ML-r2SCAN+rVV10 with HSE06 band edges gives ML phosphorene/Td-WTe2 (remark: this method failed a lab check) a Schottky barrier height for electrons of 0.88 eV.

ML-r2SCAN+rVV10 with HSE06 band edges predicts that monolayer arsenene on TiSe2 (remark: this method failed a lab check) has a Schottky barrier height for electrons of 1.67 eV.

ML-r2SCAN+rVV10 with HSE06 band edges gives ML GaS/Ru(0001) (remark: this method failed a lab check) a Schottky barrier height for electrons of 0.82 eV.

ML-r2SCAN+rVV10 with HSE06 band edges predicts that monolayer InSe on RuAl(110) (remark: this method failed a lab check) has a Schottky barrier height for electrons of 0.84 eV.

ML-r2SCAN+rVV10 with HSE06 band edges predicts that monolayer InSe on TiSe2 (remark: this method failed a lab check) has a Schottky barrier height for electrons of 1.34 eV.

ML-r2SCAN+rVV10 with HSE06 band edges gives ML GaTe/V(100) (remark: this method failed a lab check) a Schottky barrier height for electrons of 1.21 eV.

ML-r2SCAN+rVV10 with HSE06 band edges predicts that monolayer BiOBr on NbC(100) (remark: this method failed a lab check) has a Schottky barrier height for electrons of -0.55 eV.

ML-r2SCAN+rVV10 with HSE06 band edges gives ML arsenene/TaN(100) (remark: this method failed a lab check) a Schottky barrier height for electrons of 0.57 eV.

ML-r2SCAN+rVV10 with HSE06 band edges predicts that monolayer MoSSe (Se side down) on MoSi2(110) (remark: this method failed a lab check) has a Schottky barrier height for electrons of 0.65 eV.

ML-r2SCAN+rVV10 with HSE06 band edges gives ML SnS2/Al(100) (remark: this method failed a lab check) a Schottky barrier height for electrons of 0.71 eV.

ML-r2SCAN+rVV10 with HSE06 band edges predicts that ML MoSSe (S side down)/Cu3Au(111) (remark: this method failed a lab check) has a Schottky barrier height for electrons of 0.39 eV.

ML-r2SCAN+rVV10 with HSE06 band edges predicts that ML GeSe/Co(10-10) (remark: this method failed a lab check) has a Schottky barrier height for electrons of 0.82 eV.

ML-r2SCAN+rVV10 with HSE06 band edges gives ML WSe2/TaSe2 (remark: this method failed a lab check) a Schottky barrier height for electrons of 1.82 eV.

ML-r2SCAN+rVV10 with HSE06 band edges gives ML MoS2/Ga(010) (remark: this method failed a lab check) a Schottky barrier height for electrons of 0.53 eV.

ML-r2SCAN+rVV10 with HSE06 band edges predicts that ML PtS2/1T-TaS2 (remark: this method failed a lab check) has a Schottky barrier height for electrons of 0.96 eV.

ML-r2SCAN+rVV10 with HSE06 band edges gives monolayer GaTe on AuIn2(111) (remark: this method failed a lab check) a Schottky barrier height for electrons of 0.59 eV.

ML-r2SCAN+rVV10 with HSE06 band edges gives ML MoTe2/MoSi2(110) (remark: this method failed a lab check) a Schottky barrier height for electrons of 0.51 eV.

ML-r2SCAN+rVV10 with HSE06 band edges predicts that monolayer HfSe2 on TaN(100) (remark: this method failed a lab check) has a Schottky barrier height for electrons of 0.16 eV.

ML-r2SCAN+rVV10 with HSE06 band edges gives ML SnSe2/Hf(0001) (remark: this method failed a lab check) a Schottky barrier height for electrons of 0.60 eV.

ML-r2SCAN+rVV10 with HSE06 band edges predicts that ML BiOI/Pd(110) (remark: this method failed a lab check) has a Schottky barrier height for electrons of -0.23 eV.

ML-r2SCAN+rVV10 with HSE06 band edges predicts that ML α-In2Se3 (tetrahedral In down)/As(0001) (remark: this method failed a lab check) has a Schottky barrier height for electrons of 0.57 eV.

ML-r2SCAN+rVV10 with HSE06 band edges gives ML MoSSe (S side down)/Ti3C2Cl2 (remark: this method failed a lab check) a Schottky barrier height for electrons of 0.31 eV.

ML-r2SCAN+rVV10 with HSE06 band edges gives ML InSe/IrTe2 (remark: this method failed a lab check) a Schottky barrier height for electrons of 0.84 eV.

ML-r2SCAN+rVV10 with HSE06 band edges predicts that ML MoSi2N4/Td-WTe2 (remark: this method failed a lab check) has a Schottky barrier height for electrons of 0.95 eV.

ML-r2SCAN+rVV10 with HSE06 band edges predicts that monolayer Sb2Te3 on PtTe (remark: this method failed a lab check) has a Schottky barrier height for electrons of 0.24 eV.

ML-r2SCAN+rVV10 with HSE06 band edges predicts that ML SnS/Cr(110) (remark: this method failed a lab check) has a Schottky barrier height for electrons of 0.96 eV.

ML-r2SCAN+rVV10 with HSE06 band edges predicts that ML ZrSe2/HfSiS (remark: this method failed a lab check) has a Schottky barrier height for electrons of 0.24 eV.

ML-r2SCAN+rVV10 with HSE06 band edges gives ML MoSi2N4/Cu(100) (remark: this method failed a lab check) a Schottky barrier height for electrons of 0.13 eV.

ML-r2SCAN+rVV10 with HSE06 band edges predicts that ML GaTe/1T-TaSe2 (remark: this method failed a lab check) has a Schottky barrier height for electrons of 1.27 eV.

ML-r2SCAN+rVV10 with HSE06 band edges predicts that ML WSSe (Se side down)/Cu3Au(111) (remark: this method failed a lab check) has a Schottky barrier height for electrons of 0.91 eV.

ML-r2SCAN+rVV10 with HSE06 band edges predicts that ML ZrS2/NbC(100) (remark: this method failed a lab check) has a Schottky barrier height for electrons of 0.31 eV.

ML-r2SCAN+rVV10 with HSE06 band edges predicts that ML α-In2Se3 (tetrahedral In down)/CoSi2(110) (remark: this method failed a lab check) has a Schottky barrier height for electrons of 0.42 eV.